Predictions of a model fitted to DFT:

ML-r2SCAN+rVV10 with HSE06 band edges run on hexagonal Ti(10-11) contact to cubic CeO2(110) (remark: this method failed a lab check) finished: hole injection barrier = 2.85 eV
ML-r2SCAN+rVV10 with HSE06 band edges run on hexagonal Ta5N6(10-10) contact to monoclinic ScAl3N4(010) [wurtzite (11-20)] (remark: this method failed a lab check) finished: hole injection barrier = 3.13 eV
ML-r2SCAN+rVV10 with HSE06 band edges run on cubic ScB12(110) contact to hexagonal WSe2(0001) (remark: this method failed a lab check) finished: hole injection barrier = 0.75 eV
ML-r2SCAN+rVV10 with HSE06 band edges run on orthorhombic HfSi(001) contact to tetragonal KAlF4(001) (remark: this method failed a lab check) finished: hole injection barrier = 5.47 eV
ML-r2SCAN+rVV10 with HSE06 band edges run on MAX-phase V2GaC(0001) contact to orthorhombic Ba2PdF6(111), lattice match 2 (remark: this method failed a lab check) finished: hole injection barrier = 2.89 eV
ML-r2SCAN+rVV10 with HSE06 band edges run on cubic Laves phase YNi2(110) contact to orthorhombic Rb2PtS2(011) (remark: this method failed a lab check) finished: hole injection barrier = 2.03 eV
ML-r2SCAN+rVV10 with HSE06 band edges run on Pmmn TaNi3(100) on Pnma Ba3GeO(010) (remark: this method failed a lab check) finished: hole injection barrier = -0.19 eV
ML-r2SCAN+rVV10 with HSE06 band edges run on P63/mmc NiAs(10-10) on R-3c Fe2O3(0001) (remark: this method failed a lab check) finished: hole injection barrier = 1.76 eV
ML-r2SCAN+rVV10 with HSE06 band edges run on cubic Ni3Ge(100) contact to monoclinic ScTaO4(010) (remark: this method failed a lab check) finished: hole injection barrier = 4.18 eV
ML-r2SCAN+rVV10 with HSE06 band edges run on P63/mmc Hf(10-10) on F-43m BN(110) (remark: this method failed a lab check) finished: hole injection barrier = 2.77 eV
ML-r2SCAN+rVV10 with HSE06 band edges run on Fm-3m Ag(110) on P-3m1 SnSe2(0001) (remark: this method failed a lab check) finished: hole injection barrier = 1.07 eV
ML-r2SCAN+rVV10 with HSE06 band edges run on fcc Au(111) contact to trigonal MgCl2(0001) (remark: this method failed a lab check) finished: hole injection barrier = 4.34 eV
ML-r2SCAN+rVV10 with HSE06 band edges run on hexagonal LaCu2(10-10) contact to cubic PtP2(100) (remark: this method failed a lab check) finished: hole injection barrier = 0.74 eV
ML-r2SCAN+rVV10 with HSE06 band edges run on orthorhombic Nb2C(201) contact to trigonal MgI2(0001) (remark: this method failed a lab check) finished: hole injection barrier = 3.67 eV
ML-r2SCAN+rVV10 with HSE06 band edges run on P63/mmc V2GaC(0001) on Pca21 HfO2(210) (remark: this method failed a lab check) finished: hole injection barrier = 4.48 eV
ML-r2SCAN+rVV10 with HSE06 band edges run on trigonal Ti6O(0001) contact to rhombohedral GeTe(11-20) (remark: this method failed a lab check) finished: hole injection barrier = 0.32 eV